Learned estimates of DFT results for materials that may not exist

Calculations on Fe3Zn on amorphous SiO2 with ML-r2SCAN (remark: a learned potential made the glass) yield an unrelaxed work of adhesion of 0.66 J/m².
Calculations on one cesium and one niobium atom with their lattice sites swapped in monoclinic CsBaNbSe<sub>4</sub> (P2<sub>1</sub>/m) (charge: 0) with ML-r2SCAN+rVV10 yield an antisite pair formation energy (nearby sites) of 4.02 eV.
Calculations on orthorhombic ordered ZrSe<sub>0.75</sub>S<sub>0.25</sub>(0 1 0) (Cmmm) with ML-r2SCAN yield a workfunction of 3.15 eV.
With ML-r2SCAN, we obtain for the neutral point defect V<sub>Sc</sub> in tetragonal Sc<sub>5</sub>Pd<sub>2</sub>Sb (I4/mcm) (Sc-rich) a formation energy of 1.37 eV.
With ML-HSE06+SOC, we obtain for the GaSb<sub>0.875</sub>As<sub>0.125</sub>/Al<sub>0.4375</sub>In<sub>0.5625</sub>P heterojunction, coherently strained to (110)-oriented InAs (remark: this method failed a lab check) a CBM of In<sub>0.5625</sub>Al<sub>0.4375</sub>P relative to GaAs<sub>0.125</sub>Sb<sub>0.875</sub> of -0.16 eV.
Calculations on amorphous Ta57Ni43 oxynitride with 10% N with ML-r2SCAN (remark: a learned potential made the glass) yield a static relative permittivity of 18.0.
With ML-r2SCAN+rVV10, we obtain for tetragonal Tl<sub>2</sub>ZnSnS<sub>4</sub> (I-42m) a predicted band gap E<sub>g</sub> of 0.97 eV.
With ML-r2SCAN, we obtain for orthorhombic CuGa<sub>2</sub>Sn<sub>2</sub>O<sub>7</sub>F<sub>2</sub> (Pnma) (remark: without LO-TO splitting) a highest optical phonon frequency at Γ of 772 cm-1.
With ML-r2SCAN with HSE06's shift, we obtain for glassy Al<sub>2</sub>O<sub>3</sub>-La<sub>2</sub>O<sub>3</sub>-SiO<sub>2</sub> (molar ratio 64.6:12.4:23) (remark: a learned potential made the glass; this method failed a lab check) a predicted Tauc gap of 6.41 eV.
Calculations on a GeO<sub>2</sub>(110) [P4<sub>2</sub>/mnm]/NbN(100) [Fm-3m] stack with ML-r2SCAN+rVV10 (remark: this method failed a lab check) yield a work of separation (WoS) of 1.85 J/m².
With ML-r2SCAN, we obtain for an isolated In solute atom in cubic Ni (Fm-3m) an impurity solution energy relative to its pure element of 0.38 eV.
Calculations on a MoP(10-10) [P-6m2]/TiTc(100) [Pm-3m] stack with ML-r2SCAN+rVV10 (remark: this method failed a lab check) yield a work of separation (WoS) of 5.26 J/m².
Calculations on the (001) surface of Ag2ZnSnTe4 (I-42m) with ML-RPBE yield a nitrogen adsorption energy calculated with the RPBE functional of 2.28 eV.
With ML-r2SCAN, we obtain for orthorhombic Ti<sub>3</sub>TlSi(0 1 1) (Cmcm) a surface energy σ of 1.70 J/m².
With ML-r2SCAN+rVV10, we obtain for tetragonal KZrBi (I4/mmm) a predicted band gap E<sub>g</sub> of 0.00 eV.
Calculations on the (112) surface of Ag8Te (I4/mmm) with ML-r2SCAN yield a surface energy σ of 0.72 J/m².
With ML-r2SCAN and r2SCAN+rVV10, we obtain for ZrSnSiO6 (Cm) an ε<sub>s</sub> of 14.4.
Calculations on Ni8Au2Si (P4/mmm) with ML-r2SCAN yield a formation energy from the elements of -0.04 eV per atom.
Calculations on monoclinic Hf<sub>4</sub>B<sub>11</sub>C<sub>12</sub>N<sub>13</sub>O<sub>2</sub> (C2/m) with ML-evGW0 yield a predicted band gap E<sub>g</sub> of 1.08 eV.
With ML-r2SCAN, we obtain for monoclinic Ag<sub>6</sub>IrPdPt (C2/m) a rigidity modulus of 42.9 GPa.
With ML-r2SCAN with HSE06 band edges, we obtain for FeB4 on SiGe(110) (remark: this method failed a lab check) an n-type SBH of 0.65 eV.
With ML-HSE06+SOC, we obtain for the Ga<sub>0.4375</sub>In<sub>0.5625</sub>As/Mg<sub>0.9375</sub>Zn<sub>0.0625</sub>Se heterojunction, coherently strained to (001)-oriented InP (remark: this method failed a lab check) a VBM of In<sub>0.5625</sub>Ga<sub>0.4375</sub>As relative to Zn<sub>0.0625</sub>Mg<sub>0.9375</sub>Se of 1.75 eV.
Calculations on a PdS(110) [P4<sub>2</sub>/m]/BaTiO<sub>3</sub>(100) [P4mm] stack with ML-r2SCAN+rVV10 with HSE06 band edges yield a VBM of PdS relative to BaTiO<sub>3</sub> of 1.28 eV.
Calculations on Li vacancy in Li2InAlS4 (I-4) with ML-HSE06 (remark: further charges may be stable) yield a (0/−1) thermodynamic transition level above the valence band edge of 0.82 eV.
Calculations on glassy Te<sub>67</sub>Sb<sub>15</sub>S<sub>14</sub>Ge<sub>4</sub> with ML-r2SCAN+rVV10 (remark: a learned potential made the glass) yield a density (d) of 5.41 g/cc.
With ML-r2SCAN with HSE06 band edges, we obtain for the Y/AlN(0001) interface (remark: this method failed a lab check) an n-type SBH of 2.13 eV.
Calculations on monoclinic Rb<sub>7</sub>Mg<sub>4</sub>H (C2/m) with ML-r2SCAN yield a ħω_p of 2.18 eV.
With ML-r2SCAN with HSE06 band edges, we obtain for the point defect N<sub>O</sub> in tetragonal SrMo<sub>4</sub>O<sub>8</sub>(PO<sub>4</sub>)<sub>2</sub> (I-42m) (remark: further charges may be stable) a (0/−1) thermodynamic transition level above the valence band edge of 1.90 eV.
Calculations on triclinic Au<sub>15</sub>Ni<sub>8</sub>MoSi<sub>8</sub>Te<sub>8</sub>Se<sub>24</sub> (P1) with ML-r2SCAN+rVV10 yield a predicted band gap E<sub>g</sub> of 0.04 eV.
With ML-r2SCAN, we obtain for rhombohedral LiPbZnTaO<sub>6</sub>(11-23) (R3) (from the bulk band edges) an E<sub>vac</sub> − E<sub>VBM</sub> of 7.47 eV.
Calculations on orthorhombic MgSnP<sub>2</sub>(1 0 0) (Pbam) with ML-r2SCAN yield an E<sub>vac</sub> − E<sub>VBM</sub> of 5.34 eV.
With ML-r2SCAN+rVV10, we obtain for C10H18I2O4Sn (C2/c) a conduction-band effective mass of 3.7 m0.